Surrogate-model predictions

Within ML-HSE06, a nitrogen-on-oxygen substitution adjacent to a silver-on-magnesium substitution (N_O–Ag_Mg) in periclase (MgO) is found to have a complex binding energy (positive = bound) for Fermi level in the middle of the gap of -0.29 eV.
Ge on Al's site next to Sn on Al's site in α-Al2O3 (R-3c) was studied in estimated HSE06, where its complex binding energy (positive = bound) for neutral pair from neutral constituents equals 1.45 eV.
Within surrogate HSE06, a sodium interstitial adjacent to a fluorine interstitial (Na_i–F_i) in α-quartz SiO2 is found to have a complex binding energy (positive = bound) for (F_i–Na_i) (q = 0) formed from F_i (q = -1) + Na_i (q = +1) of 1.41 eV.
Within estimated HSE06, Ge on Zr's site next to Zn on Zr's site in HfZrO4 (Pc) (an ordered alloy) is found to have a complex binding energy (positive = bound) for (Ge_Zr–Zn_Zr) (q = -4) formed from Ge_Zr (q = -2) + Zn_Zr (q = -2) of -0.16 eV.
Within estimated HSE06, a tungsten-on-zirconium substitution adjacent to a fluorine-on-oxygen substitution (W_Zr–F_O) in monoclinic ZrO2 is found to have a complex binding energy (positive = bound) for neutral pair from neutral constituents of 0.59 eV.
Within surrogate HSE06, a vanadium interstitial adjacent to a tantalum-on-gallium substitution in beta-Ga2O3 (C2/m) is found to have a complex binding energy (positive = bound) for (Ta_Ga–vanadium_i) (q = +2) formed from Ta_Ga (q = +1) + vanadium_i (q = +1) of -0.1 eV.
Within surrogate HSE06, a sodium interstitial adjacent to a bismuth-on-carbon substitution (Na_i–Bi_C) in 4H-SiC is found to have a complex binding energy (positive = bound) for (Bi_C–Na_i) (q = 0) formed from Bi_C (q = -1) + Na_i (q = +1) of 0.93 eV.
Within surrogate HSE06, Be on In's site next to W on In's site in zinc-blende InP (F-43m) is found to have a complex binding energy (positive = bound) for (Be_In–W_In) (q = +2) formed from Be_In (q = -1) + W_In (q = +3) of 0.74 eV.
Within surrogate HSE06, an yttrium-on-aluminum substitution adjacent to a tin-on-aluminum substitution (Y_Al–Sn_Al) in wurtzite AlN is found to have a complex binding energy (positive = bound) for (Sn_Al–Y_Al) (q = -1) formed from Sn_Al (q = -1) + Y_Al (q = 0) of 0.29 eV.
A nickel interstitial adjacent to a vanadium-on-silicon substitution in zinc-blende Si0.5Ge0.5 (ordered alloy) was studied in estimated HSE06, where its complex binding energy (positive = bound) for (vanadium_Si–Ni_i) (q = +1) formed from vanadium_Si (q = +1) + Ni_i (q = 0) equals 0.35 eV.
An indium-on-calcium substitution adjacent to a barium-on-calcium substitution (In_Ca–Ba_Ca) in cubic CaF2 was studied in estimated HSE06, where its complex binding energy (positive = bound) for neutral pair from neutral constituents equals 0.13 eV.
A chromium interstitial adjacent to a carbon-on-silicon substitution (Cr_i–C_Si) in β-Si3N4 was studied in surrogate HSE06, where its complex binding energy (positive = bound) for (C_Si–Cr_i) (q = -3) formed from C_Si (q = -2) + Cr_i (q = -1) equals 3.09 eV.
A vanadium interstitial adjacent to a silicon self-interstitial in diamond cubic Si (Fd-3m) was studied in ML-estimated HSE06, where its complex binding energy (positive = bound) for Fermi level at the conduction band minimum equals 2.45 eV.
Within ML-estimated HSE06, a niobium-on-zinc substitution adjacent to a chlorine-on-oxygen substitution (Nb_Zn–Cl_O) in wurtzite ZnO is found to have a complex binding energy (positive = bound) for (Cl_O–Nb_Zn) (q = +2) formed from Cl_O (q = +1) + Nb_Zn (q = +1) of -0.66 eV.
Hf on Ga's site next to interstitial Na in wurtzite GaN (P63mc) was studied in ML-HSE06, where its complex binding energy (positive = bound) for Fermi level at the valence band maximum equals -0.38 eV.
A phosphorus-on-silicon substitution adjacent to a chlorine-on-oxygen substitution (P_Si–Cl_O) in zircon-type HfSiO4 was studied in ML-HSE06, where its complex binding energy (positive = bound) for Fermi level at the conduction band minimum equals 1.06 eV.
A hydrogen interstitial adjacent to an iron-on-molybdenum substitution (H_i–Fe_Mo) in 2H-MoS2 (P63/mmc) was studied in surrogate HSE06, where its complex binding energy (positive = bound) for (Fe_Mo–H_i) (q = -1) formed from Fe_Mo (q = 0) + H_i (q = -1) equals 0.02 eV.
La on Hf's site next to Nb on Hf's site in HfO2 (Pca21) was studied in surrogate HSE06, where its complex binding energy (positive = bound) for (La_Hf–Nb_Hf) (q = -5) formed from La_Hf (q = -1) + Nb_Hf (q = -4) equals -0.18 eV.
A vacancy of B next to interstitial Co in BN (F-43m) was studied in surrogate HSE06, where its complex binding energy (positive = bound) for Fermi level in the middle of the gap equals 5.11 eV.
Within ML-HSE06, an yttrium-on-gallium substitution adjacent to an iodine-on-oxygen substitution (Y_Ga–I_O) in InGaZnO4 (P2/m) (ordered alloy) is found to have a complex binding energy (positive = bound) for (I_O–Y_Ga) (q = +3) formed from I_O (q = +3) + Y_Ga (q = 0) of 0.49 eV.
A sodium interstitial adjacent to a manganese-on-indium substitution (Na_i–Mn_In) in bixbyite In2O3 (Ia-3) was studied in surrogate HSE06, where its complex binding energy (positive = bound) for Fermi level at the conduction band minimum equals 0.17 eV.
Within ML-HSE06, an antimony-on-gallium substitution adjacent to a calcium-on-indium substitution (Sb_Ga–Ca_In) in CuAu-I ordered In0.5Ga0.5As (P-4m2) (ordered alloy) is found to have a complex binding energy (positive = bound) for (Ca_In–Sb_Ga) (q = +1) formed from Ca_In (q = -1) + Sb_Ga (q = +2) of 0.48 eV.
Within estimated HSE06, a fluorine-on-tellurium substitution adjacent to a beryllium-on-zinc substitution (F_Te–Be_Zn) in zinc-blende ZnTe is found to have a complex binding energy (positive = bound) for (Be_Zn–F_Te) (q = +1) formed from Be_Zn (q = 0) + F_Te (q = +1) of 0.18 eV.
Within ML-predicted HSE06, Ga on N's site next to interstitial N in Si2N2O (Cmc21) is found to have a complex binding energy (positive = bound) for (Ga_N–N_i) (q = 0) formed from Ga_N (q = 0) + N_i (q = 0) of 2.42 eV.